ML estimates for possibly hypothetical materials:

| crystal | space group | functional | result |
|---|---|---|---|
| InCuLa₂Te₄ | Cmcm | ML-HSE06 | estimated least direct gap with spin-orbit coupling 1.08 eV |
| BaMg6O(AsO4)4 | R-3m | ML-r²SCAN | density 4.17 g/cm³ |